- amorphous SiO2/HfO2 interface with 3.6×10¹⁴ neodymium atoms per cm² added as an oxide layer: ML-r²SCAN (remark: a learned potential made the glass; this method failed a lab check; the HfO2 is largely crystalline) ΔVth -0.57 V
- (Tc,Ga)Ox-inserted amorphous SiO2/HfO2 (inserted cations: 75% Tc, 25% Ga): ML-r²SCAN (remark: a learned potential made the glass; this method failed a lab check; the HfO2 is largely crystalline) ΔVth -0.12 V
- amorphous SiO2/HfO2 with an oxide layer of 50% Ba and 50% Li: ML-r²SCAN (remark: a learned potential made the glass; this method failed a lab check; the HfO2 is largely crystalline) ΔVth -1.20 V
- amorphous SiO2/HfO2 with an oxide layer of 75% In and 25% Ga: ML-r²SCAN (remark: a learned potential made the glass; this method failed a lab check; the HfO2 is largely crystalline) ΔVth -0.11 V
- (Be,Ti)Ox-inserted amorphous SiO2/HfO2 (inserted cations: 75% Be, 25% Ti): ML-r²SCAN (remark: a learned potential made the glass; this method failed a lab check; the HfO2 is largely crystalline) ΔVth 0.12 V
- (Ti,Ho)Ox-inserted amorphous SiO2/HfO2 (inserted cations: 75% Ti, 25% Ho): ML-r²SCAN (remark: a learned potential made the glass; this method failed a lab check; the HfO2 is largely crystalline) ΔVth -0.11 V
- (Ti,Sr)Ox-inserted amorphous SiO2/HfO2 (inserted cations: 75% Ti, 25% Sr): ML-r²SCAN (remark: a learned potential made the glass; this method failed a lab check; the HfO2 is largely crystalline) ΔVth -0.39 V
- (Mg,Gd)Ox-inserted amorphous SiO2/HfO2 (inserted cations: 75% Mg, 25% Gd): ML-r²SCAN (remark: a learned potential made the glass; this method failed a lab check; the HfO2 is largely crystalline) ΔVth -0.38 V
- (Ho,Ti)Ox-inserted amorphous SiO2/HfO2 (inserted cations: 75% Ho, 25% Ti): ML-r²SCAN (remark: a learned potential made the glass; this method failed a lab check; the HfO2 is largely crystalline) ΔVth -0.25 V
- (Mg,Tc)Ox-inserted amorphous SiO2/HfO2 (inserted cations: 75% Mg, 25% Tc): ML-r²SCAN (remark: a learned potential made the glass; this method failed a lab check; the HfO2 is largely crystalline) ΔVth -0.33 V
- (Ta,Te)Ox-inserted amorphous SiO2/HfO2 (inserted cations: 75% Ta, 25% Te): ML-r²SCAN (remark: a learned potential made the glass; this method failed a lab check; the HfO2 is largely crystalline) ΔVth -0.53 V
- (Sn,Ho)Ox-inserted amorphous SiO2/HfO2 (inserted cations: 75% Sn, 25% Ho): ML-r²SCAN (remark: a learned potential made the glass; this method failed a lab check; the HfO2 is largely crystalline) ΔVth -0.09 V
- (Hf,Zr)Ox-inserted amorphous SiO2/HfO2 (inserted cations: 75% Hf, 25% Zr): ML-r²SCAN (remark: a learned potential made the glass; this method failed a lab check; the HfO2 is largely crystalline) ΔVth -0.15 V
- (Y,Zr)Ox-inserted amorphous SiO2/HfO2 (inserted cations: 50% Y, 50% Zr): ML-r²SCAN (remark: a learned potential made the glass; this method failed a lab check; the HfO2 is largely crystalline) ΔVth -0.23 V
- (Al,B)Ox-inserted amorphous SiO2/HfO2 (inserted cations: 50% Al, 50% B): ML-r²SCAN (remark: a learned potential made the glass; this method failed a lab check; the HfO2 is largely crystalline) ΔVth 0.03 V
- (Dy,Hg)Ox-inserted amorphous SiO2/HfO2 (inserted cations: 75% Dy, 25% Hg): ML-r²SCAN (remark: a learned potential made the glass; this method failed a lab check; the HfO2 is largely crystalline) ΔVth -0.66 V
- amorphous SiO2/HfO2 with an oxide layer of 75% Ca and 25% P: ML-r²SCAN (remark: a learned potential made the glass; this method failed a lab check; the HfO2 is largely crystalline) ΔVth -0.71 V
- amorphous SiO2/HfO2 interface with 10.9×10¹⁴ hafnium atoms per cm² added as an oxide layer: ML-r²SCAN (remark: a learned potential made the glass; this method failed a lab check; the HfO2 is largely crystalline) ΔVth -0.17 V
- amorphous SiO2/HfO2 interface with 10.9×10¹⁴ molybdenum atoms per cm² added as an oxide layer: ML-r²SCAN (remark: a learned potential made the glass; this method failed a lab check; the HfO2 is largely crystalline) ΔVth -0.25 V
- amorphous SiO2/HfO2 interface with 10.9×10¹⁴ titanium atoms per cm² added as an oxide layer: ML-r²SCAN (remark: a learned potential made the glass; this method failed a lab check; the HfO2 is largely crystalline) ΔVth -0.09 V
- (Ce,Pr)Ox-inserted amorphous SiO2/HfO2 (inserted cations: 50% Ce, 50% Pr): ML-r²SCAN (remark: a learned potential made the glass; this method failed a lab check; the HfO2 is largely crystalline) ΔVth -0.53 V
- (Sc,C)Ox-inserted amorphous SiO2/HfO2 (inserted cations: 75% Sc, 25% C): ML-r²SCAN (remark: a learned potential made the glass; this method failed a lab check; the HfO2 is largely crystalline) ΔVth -0.18 V
- (La,Sr)Ox-inserted amorphous SiO2/HfO2 (inserted cations: 50% La, 50% Sr): ML-r²SCAN (remark: a learned potential made the glass; this method failed a lab check; the HfO2 is largely crystalline) ΔVth -0.96 V
- amorphous SiO2/HfO2 with an oxide layer of 75% Sn and 25% Ti: ML-r²SCAN (remark: a learned potential made the glass; this method failed a lab check; the HfO2 is largely crystalline) ΔVth -0.07 V